Properties predicted by machine learning for real and hypothetical materials:

- bilayer CrBr3: ML-r²SCAN+rVV10 (remark: this method failed a lab check) interfacial work of separation 0.202 J/m^2
- 2L-CaHBr: ML-r²SCAN+rVV10 (remark: this method failed a lab check) interfacial work of separation 0.278 J/m^2
- 2L-CrSb2S7: ML-r²SCAN+rVV10 (remark: this method failed a lab check) interfacial work of separation 0.291 J/m^2
- bilayer PbBi2Te2S2: ML-r²SCAN+rVV10 (remark: this method failed a lab check) interfacial work of separation 0.291 J/m^2
- bilayer Ta4Cd2ReSe12: ML-r²SCAN+rVV10 (remark: this method failed a lab check) interfacial work of separation 0.346 J/m^2
- 2L-AlSiSe3: ML-r²SCAN+rVV10 (remark: this method failed a lab check) interfacial work of separation 0.246 J/m^2
- bilayer 1T-Nb2NiS2: ML-r²SCAN+rVV10 (remark: this method failed a lab check) interfacial work of separation 0.442 J/m^2
- 2L-AuAgI4: ML-r²SCAN+rVV10 (remark: this method failed a lab check) interfacial work of separation 0.264 J/m^2
- 2L-Mn3Pb2Te2: ML-r²SCAN+rVV10 (remark: this method failed a lab check) interfacial work of separation 0.405 J/m^2
- bilayer Pt2Se: ML-r²SCAN+rVV10 (remark: this method failed a lab check) interfacial work of separation 0.547 J/m^2
- 2L-WFe2Te2: ML-r²SCAN+rVV10 (remark: this method failed a lab check) interfacial work of separation 0.374 J/m^2
- 2L-TiTeSe4: ML-r²SCAN+rVV10 (remark: this method failed a lab check) interfacial work of separation 0.293 J/m^2
- bilayer Ta2PdTe6: ML-r²SCAN+rVV10 (remark: this method failed a lab check) interfacial work of separation 0.352 J/m^2
- bilayer Ca2FeO3I: ML-r²SCAN+rVV10 (remark: this method failed a lab check) interfacial work of separation 0.286 J/m^2
- 2L-Cu2As4S3Cl2: ML-r²SCAN+rVV10 (remark: this method failed a lab check) interfacial work of separation 0.351 J/m^2
- 2L-LaI2: ML-r²SCAN+rVV10 (remark: this method failed a lab check) interfacial work of separation 0.211 J/m^2
- 2L-SnTe: ML-r²SCAN+rVV10 (remark: this method failed a lab check) interfacial work of separation 0.387 J/m^2
- 2L-SnBr2: ML-r²SCAN+rVV10 (remark: this method failed a lab check) interfacial work of separation 0.208 J/m^2
- 2L-CdC2NH2Br: ML-r²SCAN+rVV10 (remark: this method failed a lab check) interfacial work of separation 0.295 J/m^2
- 2L-TcTe3F: ML-r²SCAN+rVV10 (remark: this method failed a lab check) interfacial work of separation 0.330 J/m^2
- 2L-As2SO6: ML-r²SCAN+rVV10 (remark: this method failed a lab check) interfacial work of separation 0.315 J/m^2
- 2L-LuPS4: ML-r²SCAN+rVV10 (remark: this method failed a lab check) interfacial work of separation 0.228 J/m^2
- bilayer AgGaP2Se6: ML-r²SCAN+rVV10 (remark: this method failed a lab check) interfacial work of separation 0.266 J/m^2